Estimated by a model fitted to DFT

| formula | space group | case | method | remark | result |
|---|---|---|---|---|---|
| 3C-SiC | F-43m | Fe on C's site next to O on C's site | surrogate HSE06 | shallow levels aren't counted | (+2/+3) defect level below the bottom of the conduction band 2 eV |
| diamond cubic Si | Fd-3m | interstitial Mn next to interstitial Si | ML-estimated HSE06 | shallow levels aren't counted | donor ionization energy (0/+1) 0.23 eV |
| m-ZrO2 | - | nearest-neighbor H_i–W_Zr pair | ML-predicted HSE06 | shallow levels aren't counted | (+2/+3) defect level below the bottom of the conduction band 2.39 eV |